| crystal | symmetry | case | method | remark | transition level ε(0/−1) measured from the VBM [eV] |
|---|---|---|---|---|---|
| ordered AgInTe₀.₅Se₁.₅ | C2 | substitutional dysprosium on the indium site | ML-HSE06 hybrid DFT | further charges may be stable; 4f levels left out | 1.43 |